Machine-learning estimates, not calculations

SrSn (010) deposited on LaMg3 (110) | surrogate r2SCAN+rVV10 | work of separation per unit area 0.93 J/m²
LaMg2 (100) deposited on BP (100) | surrogate r2SCAN+rVV10 (remark: this method failed a lab check: work of separation) | work of separation per unit area 3.16 J/m²